Output of a DFT surrogate for known or invented materials (not first-principles results).

| crystal | space group | functional | r2SCAN band gap before spin-orbit correction [eV] |
|---|---|---|---|
| SGe2P2 | Pmn2_1 | ML-r2SCAN | 1.0 |
| Na5Mg2CdHgGe2Se9 | I-4 | ML-r2SCAN | 0.4 |
| Sr2NbN3 | Cmc2_1 | ML-r2SCAN | 2.7 |
| RbGe3TaO9 | C2/c | ML-r2SCAN | 4.4 |
| RbLiV2O4F4 | P2/c | ML-r2SCAN | 2.7 |
| As3GaP6 | Cmc2_1 | ML-r2SCAN | 1.1 |
| RbPb | I41/acd | ML-r2SCAN | 0.9 |
| CH2HgN5 | P2_1/c | ML-r2SCAN | 3.4 |